These calculated values have been blurred a little, so none is exact

At the approximate HSE06 level, Al on Zr's site next to Sr on Zr's site in monoclinic ZrO2 (P21/c) (remark: the host may rearrange around Al_Zr–Sr_Zr(0); the host may rearrange around Sr_Zr(0)) shows a binding energy associated with Al_Zr(0) + Sr_Zr(0) → Al_Zr–Sr_Zr(0) of 1.16 eV. At the approximate HSE06 level, the first-neighbour pair formed by the H_i defect and the W-on-In substitution in crystalline InGaZnO4, with Ga and Zn ordered in rows (remark: W_In–H_i(+4) may not be converged; W_In(+3) may not be converged) shows a pair binding energy (W_In(+3) + H_i(+1) → W_In–H_i(+4)) of -0.26 eV. According to approximate HSE06, the nearest-neighbour pair of the Zr-on-La substitution and Sr occupying one La site in hexagonal La2O3 (P-3m1) has an energy gain upon Sr_La(-1) + Zr_La(+1) → Sr_La–Zr_La(0) of 0.02 eV. At the approximate HSE06 level, Lu on Hf's site next to interstitial Li in monoclinic HfO2 (remark: some electrons of Lu_Hf–Li_i(-1) may be the host's own) shows a binding energy of the complex formed via Lu_Hf(-1) + Li_i(0) → Lu_Hf–Li_i(-1) of 0.7 eV. According to approximate HSE06, As on N's site next to Sc on Ga's site in wurtzite GaN has a binding energy for As_N(+1) + Sc_Ga(0) → As_N–Sc_Ga(+1) of -0.36 eV. According to approximate HSE06, N replacing an O atom beside C replacing a N atom in Si2N2O (Cmc21) has a binding energy for all-neutral constituents of 0.2 eV. According to approximate HSE06, N on As's site next to interstitial Li in zinc-blende GaAs has a pair binding energy at total charge +1 of -0.37 eV. According to approximate HSE06, the first-neighbour pair formed by the Pt_Si substitutional defect and an extra Li atom between lattice sites in silicon has a binding energy with the Fermi level at the conduction band's bottom of 1.31 eV. At the approximate HSE06 level, one N atom in place of a host O atom adjacent to the Y vacancy in bixbyite Y2O3 shows a binding energy for E_F pinned at mid-gap of 0.89 eV. At the approximate HSE06 level, F on O's site next to interstitial H in rutile SnO2 shows a charge-neutral pair binding energy of -0.35 eV. According to approximate HSE06, substitutional boron on the nitrogen sublattice paired with magnesium replacing a boron atom in bulk hexagonal BN (remark: B_N–Mg_B(-3) has rearranged away from the named sites; B_N–Mg_B(-3) may not be converged) has a complex binding energy, B_N(-2) + Mg_B(-1) → B_N–Mg_B(-3) of -0.17 eV. According to approximate HSE06, a single Ti atom replacing Mg next to one Na atom in place of a host Mg atom in rock-salt MgO has a binding energy of the neutral pair of 5.06 eV.